The following values are all machine-learning estimates of the named functional's results, rather than calculations or measurements. Some random noise has been added.

Using ML-estimated r2SCAN+rVV10, we find that the work of separation after relaxation for bixbyite-type Sc2O3(110) coated with Mo(110), with S at an areal density of 13.2 nm^-2 at the boundary (remark: this method failed a lab check: a work of adhesion's change between two substrates) is 0.67 J/m2.
The ML-estimated r2SCAN+rVV10 number for the work of separation (relaxed separated slabs minus the joined interface, per unit area, with the impurity on its preferred side) of the Rh(111)-on-ZrO2(-111) (baddeleyite structure) interface carrying Ti at 14.3 atoms per nm² (remark: this method failed a lab check: a work of adhesion's change between two substrates) is 2.9 J/m².
If ML-estimated r2SCAN+rVV10 is used for the interface between Cu(001) and NbC(110) (rock salt structure) containing F at 3/4 monolayer coverage (remark: this method has passed no lab check, and failed one on pairs that react), the resulting impurity-modified work of separation is 1.29 J/m2.
Q: What is the ML-estimated r2SCAN+rVV10 interfacial work of separation (both surfaces relaxed, impurity retained by the one that binds it more strongly) for a layer of Ta(110) on a substrate of Ni2Si(100) (Co2Si structure) with Cl at 10.3 atoms per nm² sandwiched between them (remark: this method has passed no lab check, and failed one on pairs that react)? A: 0.7 J/m².
Note that the ML-estimated r2SCAN+rVV10 relaxed interfacial work of separation for Re(0001) deposited over 0.81 ML of S on TaN-ended TaN(11-21) (ε-TaN structure) (remark: this method has passed no lab check, and failed one on pairs that react) is 2.06 J/m2.
The entry for Rh(111) on rock salt-type VN(001) with an amount of P equivalent to 0.69 ML between them (remark: this method has passed no lab check, and failed one on pairs that react) records the ML-estimated r2SCAN+rVV10 interfacial work of separation as 1.1 J/m2.
